# Neural-network predictions (not simulated directly)

At the ML-r2SCAN+rVV10 level, Os(0001) on GaPO4(01−12) (berlinite structure) (remark: this method failed a lab check) shows a W_sep of 1.39 J m⁻². At the ML-r2SCAN+rVV10 level, Ir(001) on NbO(110) (niobium monoxide structure) (remark: this method failed a lab check) shows a W_sep of 4.51 J m⁻². At the ML-r2SCAN+rVV10 level, the WC-ended W2C(110)–Mo(110) interface (remark: this method failed a lab check) shows a W_sep of 5.04 J m⁻². At the ML-r2SCAN+rVV10 level, the SrO(110)–Ca(001) interface (remark: this method failed a lab check) shows a W_sep of 1.33 J m⁻². At the ML-r2SCAN+rVV10 level, the ZnF2(110)–Ba(110) interface (remark: this method failed a lab check) shows a W_sep of 1.72 J m⁻². According to ML-r2SCAN+rVV10, the Si-ended CoSi(111)–Ru(0001) interface (remark: this method failed a lab check) has a W_sep of 4.33 J m⁻². According to ML-r2SCAN+rVV10, the baddeleyite-structured HfO2(111)–Zn(0001) interface (remark: this method failed a lab check) has a W_sep of 0.60 J m⁻². At the ML-r2SCAN+rVV10 level, Os(0001) on SnO2(100) (rutile structure) (remark: this method failed a lab check) shows a W_sep of 2.21 J m⁻². At the ML-r2SCAN+rVV10 level, the rutile-structured TiO2(110)–Pd(111) interface (remark: this method failed a lab check) shows a W_sep of 1.09 J m⁻². At the ML-r2SCAN+rVV10 level, the KBr(110)–Ce(111) interface (remark: this method failed a lab check) shows a W_sep of 0.47 J m⁻². According to ML-r2SCAN+rVV10, the YSi(010)–Ir(001) interface (remark: this method failed a lab check) has a W_sep of 4.20 J m⁻². According to ML-r2SCAN+rVV10, Ag(001) on NaTaO3(010) (orthorhombic perovskite structure) (remark: this method failed a lab check) has a W_sep of 0.53 J m⁻².